Machine-learning estimates, not calculations

ML-HSE06 predicts that Na substituting for Ga and the Cr interstitial on neighbouring sites in crystalline InGaZnO4, with Ga and Zn ordered in rows has a binding energy (positive if they attract) (Na_Ga(-1) + Cr_i(+3) → Na_Ga–Cr_i(+2)) of 2.73 eV.
ML-estimated HSE06 predicts that Li occupying one Zr site next to a single Si atom replacing Zr in monoclinic ZrO2 (remark: shallow levels aren't counted) has a -1/-3 level relative to the VBM of 1.83 eV.
surrogate HSE06 predicts that the nearest-neighbour configuration of Ti at a site normally held by Ga and one Ga atom in an interstitial position in β-Ga2O3 has a binding energy (positive if they attract) (Ti_Ga(0) + Ga_i(+1) → Ti_Ga–Ga_i(+1)) of 0.29 eV.
surrogate HSE06 gives the F-on-P substitution as a nearest neighbour of a single Te atom replacing P in zinc-blende GaP a pair binding energy (F_P(0) + Te_P(+1) → F_P–Te_P(+1)) of 0.71 eV.
surrogate HSE06 predicts that the first-neighbour pair formed by Cd on the Si sublattice and Sn at a site normally held by Si in α-quartz SiO2 (remark: shallow levels aren't counted) has a transition level above valence band (+1/0) of 0.45 eV.
estimated HSE06 gives Cu_int with charge 0 in bixbyite Y2O3 a rate-limiting migration barrier of 0.82 eV.
ML-estimated HSE06 predicts that K on Ga's site next to Ti on Ga's site in zinc-blende GaAs in F-43m has an energy gain upon K_Ga(-1) + Ti_Ga(+1) → K_Ga–Ti_Ga(0) of 0.57 eV.
ML-predicted r2SCAN gives Pt_int^0 in zinc-blende BAs a long-range migration barrier of 1.18 eV.